Compound & Symmetry & System & Method & Remark & Result \\
\hline
bilayer CoC2N2S2 & - & - & ML-r2SCAN+rVV10 & this method failed a lab check & ideal work of separation 0.22 J m-2 \\
HfO₂ with an Al₃Ba metal gate & - & - & ML-DFT (r2SCAN) & a learned potential made the glass; this method failed a lab check & EWF 3.3 eV \\
Rb-Li-Bi compound RbLi₂Bi & Pmmn, orthorhombic & (102) surface, from the bulk band edges & ML-hybrid DFT (HSE06) & - & valence band maximum below the vacuum level 3.1 eV \\
Y-Pd-Au-Ga compound Y₂PdAu₃Ga₄ & P4̄m2, tetragonal & - & ML-DFT (r2SCAN) & - & bare plasma frequency ωpl 5.2 eV \\
Pnnm InS(010) on Fd-3m Ge(100), fit 2 & - & - & ML-r2SCAN+rVV10 with HSE06 band edges & - & VBO (InS − Ge) -1.1 eV \\
In (001)/1L-MoS₂ junction & - & - & ML-r2SCAN+rVV10 with HSE06 band edges & this method failed a lab check & Schottky barrier Φn 0.3 eV \\
SiO₂ with a Sc metal gate & - & - & ML-DFT (r2SCAN) & a learned potential made the glass; this method failed a lab check & EWF 3.3 eV \\
AcCu2Al5 & Immm & (100) surface & ML-DFT (r2SCAN) & - & work function φ 4.1 eV \\
melt-quenched amorphous Al₀.₅₁Si₀.₄₉O₁.₁₈N₀.₃₇ & - & - & ML-DFT (r2SCAN) & a learned potential made the glass & E_form -2.5 eV atom⁻¹ \\
lanthanum oxide & C2/m, monoclinic & at 300 K & ML-DFT (r2SCAN) & - & isotope-pure lattice thermal conductivity (LTC) 2.5 W m⁻¹ K⁻¹ \\
Li₃AuSe₂ (lithium gold selenide) & Ibam, orthorhombic & - & ML-r2SCAN+rVV10 & - & modulus of rigidity (G) 18 GPa \\
Nd₂Ni₃Sb₄ (neodymium nickel antimonide) & P4̄m2, tetragonal & - & ML-DFT (r2SCAN) & - & bare plasma frequency ωpl 3.5 eV \\
amorphous Fe88P5Si7 & - & - & ML-DFT (r2SCAN) & a learned potential made the glass & E_form 0.0 eV atom⁻¹ \\
Mg-Pd-Ni compound MgPd₂Ni & P4/mmm, tetragonal & neutral Mg vacancy (V_Mg), Mg-rich & ML-DFT (r2SCAN) & - & E_form 2.8 eV \\
LaRhSi₃ (lanthanum rhodium silicide) & I4mm, tetragonal & - & ML-DFT (r2SCAN) & - & modulus of rigidity (G) 66 GPa \\
GeH₁₂C₉NO₃ & P1̄, triclinic & - & ML-DFT (r2SCAN) & without LO-TO splitting & highest Γ-point phonon frequency 3251 1/cm \\